Learned estimates of DFT results for possibly hypothetical materials (not simulated directly)

| Compound | Symmetry | System | Method | Remark | Result |
|---|---|---|---|---|---|
| BaTi₀.₂₅Zr₀.₇₅O₃/sodium antimonate heterostructure on a (001) KNbO₃ substrate | - | - | an ML model of a dielectric-dependent hybrid with spin–orbit coupling | this method failed a lab check | E_c(second layer) - E_c(first layer) -2.01 eV |
| rhenium (0001) bonded to tin monoxide (001) | - | - | ML-r2SCAN+rVV10 with HSE06 band edges | - | n-type SBH -0.17 eV |
| Ge-Si-O-N glass (cation ratio Ge:Si = 53:47, N/(N+O) = 0.12) | - | - | ML-r2SCAN+rVV10 | a learned potential made the glass | modulus of elasticity 66 GPa |
| Zr–Cu–Ti–N glass (47 at.% Zr, 25 at.% Cu, 10 at.% Ti and 18 at.% N) | - | - | ML-r2SCAN meta-GGA | a learned potential made the glass; the modulus is about 15% above a fully relaxed glass's | modulus of elasticity 108 GPa |
| Fe₅VSc₃ | C2/c, #15 | - | ML-r2SCAN meta-GGA | - | plasma energy 2.65 eV |
| Bi2Mg8O11 | P21 | (10-1) surface | an ML model of the study of adsorption in HSE06+D4 (starting from r2SCAN's structures) | - | CO adsorption energy (HSE06+D4) -0.72 eV |
| EuAuSi | Imm2 | - | ML-r2SCAN meta-GGA | - | E_form -0.79 eV per atom |
| aluminum bismuth oxide glass (Al₀.₇₂Bi₀.₂₈O₁.₅) | - | - | ML-r2SCAN with HSE06's shift | a learned potential made the glass; this method failed a lab check | estimated E_g (Tauc) 4.02 eV |